Estimates, from a fitted model

# ML-estimated volume per atom [Å^3]; ML-estimated bulk modulus K [GPa]; ML-estimated rigidity [GPa]; ML-estimated highest optical phonon frequency [wavenumbers]; ML-estimated melting temperature [K]
Cs₄InSbCl₁₂ = 31.5 11 5.3 340 755
Ba₂MgIrO₆ = 13.41 130 68 740 1888
FeBi₂SbO₅ = 15.59 57 28.4 660 1116
Li₇Al₂C₅P₃NO₁₂ = 11.30 59 36.0 1700 1153
SrIr(AsSe₄)₂ = 25.3 30 16.1 280 921
La₂Zr₃N₄Cl₆ = 20.2 52 26.6 620 1435
BiH₆C₅O₇ = 10.88 17 10.0 3100 515
MnNaH2SF4 = 12.70 33 16.6 1800 677
H₉AgC₅F₃P = 10.48 11 4.95 3100 350
Ba8Ho2CuTe4O24 = 14.73 110 51 770 1872
As₂CaH₂Ni₃O₁₀ = 10.76 100 51 1700 1407
Rb2NaAlAs2 = 29.2 25 13.2 360 1047
H₈C₂SeS₂O₂N₄ [No. 14] = 11.51 12 6.2 3500 378
LaZrTaO6 [Pnma] = 13.52 140 73 850 2361
BiO24Cu3 = 15.05 15 10.3 1200 400
Zr2Al2Cd = 19.41 110 67 350 1643
LiCrFeBrO₄ [No. 11] = 14.61 48 26.0 880 1211
Na₀.₇₁K₀.₂₉MgF₃ = 11.94 71 41.0 560 1227
K₃Ta₂Se₁₁ = 28.8 17 8.9 290 910
Cu₁₅C₁₉ = 11.21 100 48.2 1400 1120
Cd₂H₉C₆N₁₂Br = 11.85 20 9.4 3600 568
CdH4O4Ge8 = 16.73 35 18.7 1700 725
ScP3H2O10 = 12.44 42 29.5 2100 1011
Na₄GeSe₄ = 25.9 23 10.0 290 941